Properties predicted by machine learning for known or invented materials (not calculations).

[ML-r2SCAN on a learned potential's paths] InSi7Ir8 (Cccm, #66), Ir vacancy migration, path: the easiest: diffusion energy barrier = 2.8 eV
[ML-r2SCAN+rVV10] Sr2SnPAs (P21/m, #11): incompressibility = 37 GPa
[ML-r2SCAN+rVV10] amorphous P63B30Si7 oxynitride with 36% N (remark: a learned potential made the glass): elastic modulus (E) = 89 GPa
[ML-hybrid DFT (HSE06)] amorphous germanium-silicon-tellurium-selenium (24 at.% Ge, 16 at.% Si, 18 at.% Te and 42 at.% Se) (remark: a learned potential made the glass): estimated bandgap energy with band tails omitted = 2.0 eV